La2GeS5(041) surface in Pbam by ML-optB86b-vdW => specific surface energy 0.58 J m-2
Au(001) on TiO2-ended SrTiO3(001) (cubic perovskite structure) by ML-r²SCAN+rVV10 with HSE06 band edges => n-type Schottky barrier 0.68 eV
Ba2NiOsO6 in P-3m1, (0001) surface by ML-DFT (r2SCAN) => specific surface energy 0.77 J m-2
β-Al1.5Ga0.5O3/β-In0.5Ga1.5O3 on β-Al0.25Ga1.75O3(010) by an ML model of a dielectric-dependent hybrid+SOC (remark: this method failed a lab check) => ΔE_v (β-Al1.5Ga0.5O3 relative to β-In0.5Ga1.5O3) -0.20 eV
GaLaTe3 in C2/m by ML-hybrid DFT (HSE06) => estimated energy band gap 0.89 eV
Pm-3m YPt3 (100) deposited on I-42d AgAlSe2 (101) by ML-r²SCAN+rVV10 with HSE06 band edges (remark: this method failed a lab check) => n-type Schottky barrier 1.01 eV
IGZO glass (In:Zn:Ga = 46:27:27) by ML-r²SCAN+rVV10 (remark: a learned potential made the glass) => elastic modulus (E) 105 GPa
Bi4SnO8 in C2/m, interstitial H by an ML model of the study of a defect (r²SCAN, against HSE06's band edges) (remark: further charges may be stable) => mid-gap defect formation energy in the most favourable chemical-potential limit 0.11 eV